RhTaO$_{4}$ [I4$_{1}$md, #109], tantalum-on-rhodium antisite defect (TaRh)
functional: ML-DD-RSH-CAM
remark: further charges may be stable
(0/-) defect level above the top of the valence band: 3.14 eV

CdZnS2 [Pmc21], Li on Zn's site
functional: ML-r2SCAN with HSE06 band edges
remark: further charges may be stable
(0/-) defect level above the top of the valence band: 0.24 eV